# A fitted model's guesses for materials that may not exist

ML-r2SCAN+U+rVV10 gives K₂TlCeBr₆ (space group P2₁/c, #14) an effective mass of a hole (m*_h) of 29 m_0.

ML-r2SCAN+rVV10 predicts that Ca2SiGeTe6 (space group P321) has an effective mass of a hole (m*_h) of 0.9 m_0.

ML-r2SCAN gives Mo₂O₆·H₂O (space group Cm, #8) an effective mass of a hole (m*_h) of 4 m_0.

ML-r2SCAN+rVV10 gives C₁₄H₁₃F₃O₆ (space group Fddd, #70) an effective mass of a hole (m*_h) of 10 m_0.

ML-r2SCAN+rVV10 predicts that CaAl₄CdInBr₁₆ (space group C2/c, #15) has an effective mass of a hole (m*_h) of 15 m_0.

ML-r2SCAN predicts that LiC₂HO₄·H₂O (space group P1, #1) has an effective mass of a hole (m*_h) of 9 m_0.

ML-r2SCAN+rVV10 gives Si16H16N4O6S2 (space group P-1) an effective mass of a hole (m*_h) of 3 m_0.

ML-r2SCAN+rVV10 gives YZnInTe₃ (space group Cmcm, #63) an effective mass of a hole (m*_h) of 0.4 m_0.

ML-r2SCAN+rVV10 predicts that Ag3Hg2Y3Te8 (space group P-4) has an effective mass of a hole (m*_h) of 0.6 m_0.

ML-r2SCAN gives SrAg2GeTe2S2 (space group C2) an effective mass of a hole (m*_h) of 0.4 m_0.

ML-r2SCAN gives Li₂CeO₂Cl₄ (space group C2/m, #12) an effective mass of a hole (m*_h) of 2.7 m_0.

ML-r2SCAN predicts that K₂HgPdF₆ (space group I4/mmm, #139) has an effective mass of a hole (m*_h) of 2.0 m_0.

ML-r2SCAN+rVV10 predicts that InGa₂I₃ (space group C2/c, #15) has an effective mass of a hole (m*_h) of 0.3 m_0.

ML-r2SCAN predicts that PdAs₂O₇ (space group P2₁/c, #14) has an effective mass of a hole (m*_h) of 5 m_0.

ML-r2SCAN+rVV10 predicts that RbAgS (space group P6₃/mmc, #194) has an effective mass of a hole (m*_h) of 0.5 m_0.

ML-r2SCAN+U predicts that AlV₂Ni₂Sn₂O₁₁ (space group P1, #1) has an effective mass of a hole (m*_h) of 12 m_0.